# Values estimated by a neural network for possibly hypothetical materials (not calculations)

monoclinic IrGaLa5LiSe10 (space group No. 12), iridium on the lithium site, in the growth that favours it most / ML-r2SCAN with HSE06 band edges (remark: further charges may be stable) / formation energy with Fermi level in mid gap: 1.26 eV
rhombohedral ZrCuNaO3 (space group No. 161) / ML-HSE / electronic permittivity: 3.99
Pnma TiSi(110) on P-3m1 PtS2(0001) / ML-r2SCAN+rVV10 with HSE06 band edges (remark: this method failed a lab check) / electron barrier: 0.56 eV
amorphous Ge–Te–S (51 at.% Ge, 3 at.% Te and 46 at.% S) / ML-r2SCAN+rVV10 (remark: a learned potential made the glass) / Young's modulus: 35.2 GPa
cubic BiRbCs2F6(1 1 1) surface (space group No. 225) / ML-r2SCAN+rVV10 / surface energy: 0.30 J/m2
NbN(10-10) [P-6m2] deposited on MgSiAs2(110) [I-42d], fit 3 / ML-r2SCAN+rVV10 (remark: this method failed a lab check) / work of separation: 0.93 J/m²
Fe–Ca–Hf glass (76 at.% Fe, 14 at.% Ca and 10 at.% Hf) / ML-r²SCAN (remark: a learned potential made the glass) / density: 6.95 g/cm³
orthorhombic NiGa2O4(0 1 0) surface (space group No. 64), from the bulk band edges / ML-r2SCAN+U / ionization potential: 7.79 eV
monoclinic VHf2Ba3O9 (space group No. 12) / ML-HSE / electronic permittivity: 4.59
amorphous S13Si8Te79 / ML-HSE (remark: a learned potential made the glass) / estimated gap without tail states: 1.33 eV
Ag2SiS3(10-1) [P21/c] deposited on BN(0001) [P63/mmc] / ML-r2SCAN+rVV10 (remark: this method failed a lab check) / work of separation: 0.24 J/m²
tetragonal InAgY6(0 0 1) surface (space group No. 139) / ML-r²SCAN / work function: 3.28 eV